These calculated values have been blurred a little, so none is exact

An Y_Zr substitution beside aluminum replacing a zirconium atom in monoclinic ZrO2 was studied in approximate HSE06 (remark: the host may rearrange around Al_Zr–Y_Zr(0); the host may rearrange around Al_Zr(+1)), where its binding energy (attraction positive) for Al_Zr(+1) + Y_Zr(-1) → Al_Zr–Y_Zr(0) equals 2.16 eV.